A fitted model's guesses for known or invented materials (not first-principles results).

When B18 Co3 Ge1 Sc3 Ta8 V3 (C2) is calculated with ML-r2SCAN, the energy of formation is -0.76 eV per atom.
We ran ML-r2SCAN on the (001) surface of Sc3In6CoGe (P4/nmm) and found that its surface energy is 0.83 J/m².
We ran ML-r2SCAN on Br7 Pd4 Sn7 Sr2 (I4/mmm) and found that its energy of formation is -0.96 eV per atom.
When a dilute Mn impurity in Bi (R-3m) is calculated with ML-r²SCAN+rVV10, the heat of solution from its element is 1.04 eV.
When amorphous P38Si32Te30 oxide is calculated with ML-r2SCAN (remark: a learned potential made the glass), the static dielectric constant is 8.8.
We ran ML-HSE06 on Mo2 O36 Po1 V18 (P-3) and found that its energy of formation is -2.46 eV per atom.
When a crystalline Mo3Ni/a-ZrO2 gate stack, with 2 O/nm² at the interface is calculated with ML-r2SCAN (remark: a learned potential made the glass), the unrelaxed work of separation is 2.90 J/m².
When a (10-10) slab of Cu1 La1 Ni4 (P-6m2) is calculated with ML-r2SCAN, the adsorption energy of OH by r2SCAN is -1.96 eV.
We ran ML-r2SCAN on ScRu on a ZnO(10-10) substrate and found that its interface energy is -2.45 J/m².
When Ba4 Bi2 Mg1 Pb6 Sr3 (I4/mmm) is calculated with ML-r²SCAN+rVV10, the bulk modulus is 31.6 GPa.
When Si on Be's site in Be2SnSiAs4 (I-4) is calculated with ML-HSE06 (remark: further charges may be stable), the transition level above valence band (+1/0) is 1.29 eV.
We ran ML-r²SCAN+rVV10 with HSE06 band edges on TiAl(101) on ZrSiO4(100) (zircon structure) and found that its electron barrier is 1.66 eV.
When Re2Se3S (P-1) is calculated with ML-r²SCAN+rVV10, the hole mass is 1.05 m_e.
When Fe2 O9 Sr2 Tc1 V1 (P1) is calculated with ML-r²SCAN+U, the hole mass is 4.8 m_e.
We ran ML-r2SCAN on Cd1 O6 Rb2 Se2 (R-3m) and found that its electronic permittivity is 3.03.
When a dilute Zr impurity in Sn (I41/amd) is calculated with ML-r2SCAN, the heat of solution from its element is 0.24 eV.
We ran ML-r²SCAN+rVV10 on ordered MgGe0.5Si0.5As2 (I-4) (at 300 K) and found that its isotopically pure lattice thermal conductivity is 17.1 W/(m K).
When amorphous hafnium-tellurium-selenium (34 at.% Hf, 22 at.% Te and 44 at.% Se) is calculated with ML-r²SCAN with HSE06's shift (remark: a learned potential made the glass; this method failed a lab check), the predicted Tauc gap is 1.86 eV.
When Hf3Ge2 on a diamond(111) substrate is calculated with ML-r²SCAN with HSE06 band edges (remark: this method failed a lab check), the electron barrier is 4.05 eV.
When Li2HgCd (P-3m1) is calculated with ML-r2SCAN, the shear modulus is 14.6 GPa.
When Co4 F24 Fr3 In1 (Aem2) is calculated with ML-HSE06 (remark: without LO-TO splitting), the top optical phonon is 746 cm⁻¹.
We ran ML-HSE06 on Sc2Ga3Cu3Se6S3 (Pmm2) and found that its predicted band gap is 1.40 eV.
We ran ML-r²SCAN+rVV10 on the HfTe2/HfSe2 monolayer junction and found that its unrelaxed work of separation is 0.23 J/m².
We ran ML-r2SCAN on Ge4 La2 Mg2 Ni1 Ta1 (Pmm2) and found that its plasma frequency is 2.36 eV.
We ran ML-r2SCAN on K24Mo11O45 (P1) and found that its shear modulus is 11.2 GPa.
When amorphous Si36.2Zr2.3O30.8N30.8 is calculated with ML-r2SCAN (remark: a learned potential made the glass), the static dielectric constant is 6.94.
When Pd and Si on each other's sites in ScPdSi (Pnma) (charge: 0) is calculated with ML-r2SCAN, the energy to exchange two nearby atoms is 1.47 eV.
We ran ML-r2SCAN on Ge1 Nd4 Pt3 (Pmm2) and found that its bulk modulus is 90 GPa.
When a crystalline NbTa/a-HfO2 gate stack is calculated with ML-r2SCAN (remark: a learned potential made the glass; this method failed a lab check), the effective work function is 3.76 eV.
When Y3Au2 on a ZnS(001) substrate is calculated with ML-r²SCAN with HSE06 band edges (remark: this method failed a lab check), the electron barrier is 0.80 eV.
We ran ML-r2SCAN on Fe2 Ge1 La6 P1 S14 (C2) (remark: without LO-TO splitting) and found that its top optical phonon is 478 cm⁻¹.
When monolayer MoSi2N4 on Mo(111) is calculated with ML-r²SCAN+rVV10 with HSE06 band edges (remark: this method failed a lab check), the electron barrier is -0.05 eV.